Machine-learning estimates, not calculations

## alpha-Al2O3, first-neighbour pair formed by the Mg-on-Al substitution and the P_O substitutional defect
surrogate HSE06 results
binding energy with pair and constituents neutral: 2.62 eV

## monoclinic HfO2 in P21/c, As_O-W_Hf complex
surrogate HSE06 results
energy lowering upon pairing, As_O(+3) + W_Hf(+2) → As_O–W_Hf(+5): -0.67 eV

## 4H-SiC, first-neighbour pair formed by the Ag_C substitutional defect and the Be_C substitutional defect
ML-predicted HSE06 results
binding energy of the -1 complex: 1.82 eV

## wurtzite GaN, interstitial vanadium neighboring interstitial O
estimated HSE06 results
E_bind (positive if bound) for O_i²⁻ + vanadium_i⁺ -> (O_i-vanadium_i)⁻: 1.81 eV